Surrogate-model predictions

[ML-estimated HSE06] fluorite CaF2, O-on-F substitution in the first coordination shell of Ba at a site normally held by Ca: pair binding energy for a Fermi level at the conduction band's bottom = 0.33 eV
[ML-predicted HSE06] β-Ga2O3, O monovacancy with one Ta atom in place of a host Ga atom as its nearest neighbour (remark: shallow levels aren't counted): energy of the +1/0 transition above the valence band top = 3.66 eV
[ML-estimated HSE06] zinc-blende GaAs (space group F-43m), Ba on Ga's site next to interstitial Na (remark: shallow levels aren't counted): +1/0 charge-state transition energy above the VBM = 0.1 eV
[estimated HSE06] Cu2O (space group Pn-3m), V_Cu-Co_i complex: energy lowering upon pairing, v_Cu(-1) + Co_i(+2) → v_Cu–Co_i(+1) = 2.82 eV
[ML-estimated HSE06] 2H-WSe2, B substituting for W and Nb occupying one W site on neighbouring sites: binding energy for B_W(-1) + Nb_W(-1) → B_W–Nb_W(-2) = -0.33 eV
[ML-HSE06] bixbyite In2O3 (space group Ia-3), Ca atom occupying an In site paired with a Hf_In substitution (remark: shallow levels aren't counted): thermodynamic charge transition level (+1/0) from the valence band = 0.32 eV
[ML-HSE06] wurtzite BeO, -1 state of Ta on the Be site paired with a Be vacancy: migration energy = 2.55 eV
[ML-estimated HSE06] 2H-MoS2 (space group P63/mmc), Nb at a Mo site paired with Re at a Mo site: fixed-charge binding energy (q = 0) = 0.35 eV
[estimated HSE06] wurtzite GaN, nearest-neighbor pair of a W atom occupying a Ga site and a Fe atom occupying a Ga site (remark: shallow levels aren't counted): transition level above valence band (+2/+1) = 1.84 eV
[estimated HSE06] zincite (ZnO), one C atom in place of a host O atom and an interstitial Zn atom on neighbouring sites (remark: shallow levels aren't counted): +1/0 level relative to the VBM = 2.4 eV
[ML-estimated HSE06] zinc-blende GaSb, F_i, q = -1: migration barrier = 0.9 eV
[surrogate HSE06] HfZrO4 (space group Pc), Al on Zr's site next to Ca on Hf's site, an ordered alloy: energy gain upon Al_Zr(0) + Ca_Hf(0) → Al_Zr–Ca_Hf(0) = 1.17 eV
[ML-predicted HSE06] LiTaO3 (space group R3c), Br migration by the vacancy mechanism, rhombohedral, on O's site, paired with a vacancy of O, charge +3: diffusion barrier = 2.24 eV
[surrogate HSE06] 4H-SiC (space group P63mc), Cl_C-Si_i pair (remark: shallow levels aren't counted): ε(+3/+1) referenced to the valence band edge = 0.43 eV
[ML-estimated HSE06] cubic Y2O3, N-on-O substitution as a nearest neighbour of Na substituting for Y: charge-conserving binding energy for N_O(+4) + Na_Y(-2) → N_O–Na_Y(+2) = 3.37 eV
[ML-estimated HSE06] ZB InP, Al-on-In substitution in the first coordination shell of N on the P sublattice: defect-pair binding energy for Al_In(0) + N_P(0) → Al_In–N_P(0) = 0 eV
[surrogate HSE06] rhombohedral perovskite LaAlO3, Sn on La's site next to interstitial Al: fixed-charge binding energy for Sn_La(-1) + Al_i(+1) → Sn_La–Al_i(0) = 1.9 eV
[ML-estimated HSE06] diamond, complex of the Cl_i defect and an extra H atom between lattice sites at nearest-neighbour separation: energy gain upon Cl_i(+1) + H_i(+1) → Cl_i–H_i(+2) = 0.06 eV
[ML-predicted HSE06] zinc-blende GaP, complex of bromine on the phosphorus site and a tin atom occupying a gallium site: fixed-charge binding energy (q = 0) = 0.41 eV
[ML-HSE06] c-BN, Mn_B-Ni_i complex (remark: shallow levels aren't counted): transition level above valence band (+1/0) = 2.16 eV
[surrogate HSE06] α-Al2O3 (space group R-3c), one Sc atom in place of a host Al atom next to the Co interstitial: pair binding energy at total charge +3 = 0.27 eV
[ML-predicted HSE06] wurtzite AlN, Hf interstitial, q = +4: migration barrier = 1.95 eV
[ML-estimated HSE06] SiGe, ordered as zinc blende (the real alloy is random), Ga replacing a Si atom next to Mg at a Si site: binding energy (positive if they attract) (Ga_Si(-1) + Mg_Si(0) → Ga_Si–Mg_Si(-1)) = 0.07 eV
[ML-HSE06] m-ZrO2, In on Zr's site next to interstitial F: stabilization energy of the pair in In_Zr(-1) + F_i(-1) → In_Zr–F_i(-2) = -0.02 eV